| crystal | symmetry | theory | direction-averaged hole mass [m0] |
|---|---|---|---|
| Zn4Se3S | Pmm2 | ML-r²SCAN+rVV10, without spin-orbit coupling, averaged at 300 K, over all directions | 0.62 |
| Sr2H2O | P-3m1 | an ML model of a calculation of effective masses (r²SCAN on HSE06's structure, without spin-orbit coupling) | 0.85 |